Approximate values: calculated results with some random noise added.

The segregation energy E_seg from the Al0.25Ga0.75As interior for Mg substituting for Al or Ga at the Al0.25Ga0.75As/GaAs(001) interface (1.56×10¹⁴ atoms/cm²), according to approximate HSE06, is -0.03 eV.
The short answer is that the approximate HSE06 ΔE (main interface site → interstitial site in bulk Si0.5Ge0.5) for Li (interstitial) at the boundary between the Si0.5Ge0.5 layer and the underlying Si(110) (1.19×10¹⁴ atoms/cm²) (remark: the alloy is an ordered stand-in) is 0.0 eV.
Using approximate HSE06, we find that the association energy (energy cost of separating the pair) for Fermi level at the valence band maximum for Cd on In's site next to N on P's site in zinc-blende InP (F-43m) is about -0.36 eV.
At the approximate r²SCAN level, the association energy (energy cost of separating the pair) for (Zn_Al-H_i)^{×} formed from Zn_Al′ + H_i^{•} for Zn on Al's site next to interstitial H in alpha-Al2O3 (R-3c) is 1.3 eV.
The metastable (-1/-2) level relative to the valence band maximum that approximate r²SCAN assigns to a Sc_Hf-La_Hf pair in hafnium zirconate (No. 7, compositionally ordered alloy) is 0.02 eV.
We consider diffusion of the Zn_Ca-V_Ca complex in fluorite-type calcium difluoride (No. 225, 2- charge state), for which the approximate HSE06 Em (3D) is about 1.31 eV.
With approximate HSE06, the association energy (energy cost of separating the pair) for (Sc_Hf-Zr_Hf)^{•} formed from Sc_Hf^{•} + Zr_Hf^{×} for a Zr_Hf-Sc_Hf pair in baddeleyite-type hafnium dioxide (remark: the host may rearrange around Sc_Hf(+1)) is 0.13 eV.
For the barrier height ΦBp of VIr3 on N-terminated diamond(001) (remark: this method failed its lab check), approximate r2SCAN with HSE06 band edges yields 1.9 eV.
For Nb in Co at 650 K, the approximate r²SCAN Gibbs free energy of grain boundary segregation is about -0.6 eV.
For Sb_Si in the film at the a-Ti0.50Si0.50/Si interface (sample 3, site 4, neighbors: 7 Ti, 3 Si), we find the approximate HSE06 + SOC bulk-to-site segregation energy to be 0.7 eV.
Within approximate r2SCAN+rVV10 with HSE06 band edges, the ΔEc (As2Te3 relative to Ca2Al2O5) for monoclinic As2Te3(100)/brownmillerite-type Ca2Al2O5(110) comes to -4.23 eV.
Approximate HSE06 puts the association energy (energy cost of separating the pair) for neutral pair from neutral constituents for a V_Si-F_O pair in sinoite (disilicon dinitride oxide) (remark: the host may rearrange around F_O–v_Si(0); the host may rearrange around F_O(0); v_Si can rearrange into a lower defect) at 5.49 eV.
The approximate r²SCAN data give the lowest calculated energy vs. the NN pair (charge +2, separation 4.4 Å) for a vanadium-on-silicon substitution paired with a phosphorus-on-carbon substitution in 4H-carborundum as about 0.5 eV.
The predicted metastable (-3/-4) level's depth below the conduction band minimum for an O_i-W_Hf pair in hafnium zirconate (No. 7, compositionally ordered alloy), using approximate HSE06, is 0.80 eV.
If you need the ΔEv (MgF2 relative to La2Hf2O7) for tetragonal MgF2(100)/cubic La2Hf2O7(110), approximate r2SCAN+rVV10 with HSE06 band edges gives -3.8 eV.
For a Σ11(113) iridium grain boundary with phosphorus occupying interstice 1 and hydrogen replacing the host atom at the tight site, the approximate LDA (VASP, on a learned potential's structure, mesh ang: 32) per-defect segregation energy is -1.02 eV.
Applied to a GaAs channel with a HfO2 dielectric (remark: this method failed its lab check), approximate r2SCAN with hybrid band edges, after melting in r2SCAN gives the valence-band offset ΔEv (barrier for holes from GaAs into HfO2) as 3.01 eV.
The approximate r2SCAN (VASP, relaxed) number for the bulk-to-site segregation energy of the amorphous Ti0.50(Si,Ge)0.50 contact to Si0.5Ge0.5 with Si replaced by Se at film site 2 (neighbouring atoms 2 Ti, 1 Ge and 2 Si, wide sample 1) is -2.2 eV.
